Estimates, from a fitted model

# ML-estimated Debye temperature Θ_D [K]; ML-estimated formation enthalpy [eV/at.]; ML-estimated atomic volume [Å^3]; ML-estimated point of fusion [K]; ML-estimated bulk modulus B [gigapascals]
DyGd<sub>3</sub>: 170 -0.09 32.4 1486 38
Ho<sub>0.2</sub>Er<sub>3.8</sub>IrCd: 200 -0.57 25.0 1427 78
Ti<sub>5</sub>Ge<sub>2</sub>Al: 470 -0.63 16.34 1985 130
V<sub>0.52</sub>Ta<sub>0.48</sub>: 270 -0.06 16.00 2354 180
Pb(PrSn)<sub>6</sub>: 210 -0.85 29.2 1589 59
KGe2As2: 230 -0.30 26.3 941 30
Cr<sub>0.8</sub>Ga<sub>0.2</sub>: 500 -0.07 12.45 1687 150
LaPt<sub>0.4</sub>Si<sub>1.6</sub>: 350 -0.97 21.8 1905 100
Ta<sub>2</sub>V<sub>2.82</sub>Si<sub>1.18</sub>: 390 -0.39 14.74 2338 200
Na<sub>2</sub>Hf<sub>6</sub>Te<sub>3</sub>S<sub>2</sub>: 210 -1.06 22.3 1787 78
Mo0.847Zr0.0347Mn0.0004B2: 790 -0.43 8.64 2598 280
Sr<sub>0.2</sub>K<sub>0.8</sub>SbO<sub>3</sub>: 460 -2.00 14.51 1559 110
ZrTiVHfC: 320 -0.53 16.14 1974 140
Bi<sub>0.9</sub>Mn<sub>0.1</sub>Se<sub>0.9</sub>Te<sub>0.1</sub>: 160 -0.33 29.0 911 43
Mo<sub>3</sub>Bi<sub>7</sub> (Im-3m): 160 0.14 25.2 1087 71
GaRhSi: 390 -0.61 14.46 1345 160
MgCo<sub>4</sub>Pt: 350 -0.16 13.08 1546 160
PrFeSn<sub>3</sub>: 230 -0.45 23.0 1192 75
TaInRe: 290 -0.11 17.74 2073 180
Pd<sub>3</sub>Se<sub>4</sub>: 210 -0.31 20.2 998 61
SCoBi: 290 -0.31 18.26 1141 100
RbSSeClO5: 220 -1.42 18.05 601 17
HfTa2H6O10: 370 -2.21 9.87 1035 64
BiO<sub>6</sub>Sn<sub>2</sub>Y: 380 -2.19 13.85 1634 130
Fe<sub>0.7</sub>Rh<sub>1.3</sub>: 410 -0.08 13.47 1796 210
Re<sub>7</sub>N<sub>3</sub>: 480 -0.09 11.64 2501 410
V2As19.6P0.6: 280 -0.09 20.7 900 57
SrSe<sub>4</sub>Ge<sub>12</sub>: 240 -0.28 23.7 880 39
Hf2TiC3: 620 -1.04 12.04 3685 240
NiPtO2: 360 -0.89 10.62 1779 220
Nd<sub>2</sub>Fe<sub>6</sub>O<sub>3</sub>: 360 -1.34 13.65 1758 120
Ti<sub>4</sub>GaB<sub>2</sub>Te<sub>2</sub>S: 370 -0.97 16.31 1805 100